Properties predicted by machine learning for real and hypothetical materials:

- orthorhombic InGaN2(110) [wurtzite (10-10)]/monoclinic bismuth vanadate (110): ML-r²SCAN+rVV10 with HSE06 band edges valence band discontinuity ΔEv (positive if higher in InGaN2) 0.91 eV
- rhombohedral antimony telluride (0001)/cubic strontium sulfide (100), lattice match 2: ML-r²SCAN+rVV10 with HSE06 band edges valence band discontinuity ΔEv (positive if higher in Sb2Te3) 0.69 eV
- rhombohedral MgAl2Se4(0001)/cubic aluminum phosphide (110): ML-r²SCAN+rVV10 with HSE06 band edges valence band discontinuity ΔEv (positive if higher in MgAl2Se4) 0.80 eV
- orthorhombic dicalcium silicate (100)/titanium dioxide (100) [P4_2/mnm]: ML-r²SCAN+rVV10 with HSE06 band edges valence band discontinuity ΔEv (positive if higher in Ca2SiO4) 0.64 eV
- P4/nmm PrSF(001) on Fd-3m Si(110), fit 3: ML-r²SCAN+rVV10 with HSE06 band edges (remark: 4f levels left out) valence band discontinuity ΔEv (positive if higher in PrSF) -1.95 eV
- tetragonal AgYTe2(001)/cubic rubidium chloride (100): ML-r²SCAN+rVV10 with HSE06 band edges valence band discontinuity ΔEv (positive if higher in AgYTe2) 3.42 eV
- trigonal lanthanum oxide (0001)/orthorhombic ScAlN2(110) [wurtzite (10-10)]: ML-r²SCAN+rVV10 with HSE06 band edges valence band discontinuity ΔEv (positive if higher in La2O3) -1.32 eV
- R-3m RbLuO2(10-14) on P63/mmc MoSe2(0001), fit 2: ML-r²SCAN+rVV10 with HSE06 band edges valence band discontinuity ΔEv (positive if higher in RbLuO2) -0.04 eV
- orthorhombic tin monosulfide (100)/cubic silver chloride (100): ML-r²SCAN+rVV10 with HSE06 band edges valence band discontinuity ΔEv (positive if higher in SnS) 0.67 eV
- orthorhombic Gd3GaO6(110)/tetragonal scandium vanadate (101): ML-r²SCAN+rVV10 with HSE06 band edges (remark: 4f levels left out) valence band discontinuity ΔEv (positive if higher in Gd3GaO6) 0.73 eV
- monoclinic zirconium trisulfide (001)/CaFe2O4-type strontium yttrium oxide (100): ML-r²SCAN+rVV10 with HSE06 band edges valence band discontinuity ΔEv (positive if higher in ZrS3) -0.99 eV
- tetragonal barium trisulfide (101)/cubic silicon(100), lattice match 3: ML-r²SCAN+rVV10 with HSE06 band edges valence band discontinuity ΔEv (positive if higher in BaS3) -0.76 eV
- P31c Ge3N4(10-10) on P-3m1 CaMg2Sb2(10-11), fit 2: ML-r²SCAN+rVV10 with HSE06 band edges valence band discontinuity ΔEv (positive if higher in Ge3N4) -2.01 eV
- cubic platinum diphosphide (100)/cubic Ca3BiN(110): ML-r²SCAN+rVV10 with HSE06 band edges valence band discontinuity ΔEv (positive if higher in PtP2) -1.09 eV
- Pa-3 RuS2(100) on Cmc21 BaMgF4(010): ML-r²SCAN+rVV10 with HSE06 band edges valence band discontinuity ΔEv (positive if higher in RuS2) 4.31 eV
- trigonal magnesium bromide (0001)/cubic silicon(100): ML-r²SCAN+rVV10 with HSE06 band edges valence band discontinuity ΔEv (positive if higher in MgBr2) -2.97 eV
- cubic YNiBi(110)/tetragonal tin dioxide (110): ML-r²SCAN+rVV10 with HSE06 band edges valence band discontinuity ΔEv (positive if higher in YNiBi) 3.51 eV
- rhombohedral cadmium cyanamide (01-12)/cubic perovskite rubidium calcium fluoride (110): ML-r²SCAN+rVV10 with HSE06 band edges valence band discontinuity ΔEv (positive if higher in CdCN2) 3.92 eV
- cubic sodium fluoride (100)/cubic boron arsenide (110): ML-r²SCAN+rVV10 with HSE06 band edges valence band discontinuity ΔEv (positive if higher in NaF) -2.98 eV
- trigonal zirconium diselenide (0001)/orthorhombic ruthenium diantimonide (010): ML-r²SCAN+rVV10 with HSE06 band edges valence band discontinuity ΔEv (positive if higher in ZrSe2) -0.01 eV
- trigonal GST(0001)/tetragonal Sr4P2O(001): ML-r²SCAN+rVV10 with HSE06 band edges valence band discontinuity ΔEv (positive if higher in Ge2Sb2Te5) 0.26 eV
- cubic copper tantalum selenide (100)/half-Heusler DyNiSb(100): ML-r²SCAN+rVV10 with HSE06 band edges (remark: 4f levels left out) valence band discontinuity ΔEv (positive if higher in Cu3TaSe4) -1.66 eV
- cubic zinc selenide (111)B/cubic YAG(110): ML-r²SCAN+rVV10 with HSE06 band edges valence band discontinuity ΔEv (positive if higher in ZnSe) 2.23 eV
- hexagonal InGaO3(0001)/rock-salt nickel oxide (100): ML-r²SCAN+rVV10 with HSE06 band edges valence band discontinuity ΔEv (positive if higher in InGaO3) -1.83 eV